Surrogate-model predictions for materials that may not exist (not calculations)

At the ML-r2SCAN+rVV10 level, As3 Sc2 Sr1 [Cmm2, #35] shows a reflection dip wavelength λ_dip of 558 nm.
According to ML-hybrid DFT (HSE06), BaSnF6 [R-3] has a reflectivity below the band gap of 0.039.